ML-r2SCAN predicts that a (010)-oriented surface of Be₂PN₃ [Cmc2₁, orthorhombic] has a H₂O adsorption energy (r2SCAN) of -1.34 eV.
ML-r2SCAN+rVV10 with HSE06 band edges predicts that Ta₂O₅ (110) (B-type pentoxide type) with a Co (0001) overlayer has a Schottky barrier height for electrons of 1.75 eV.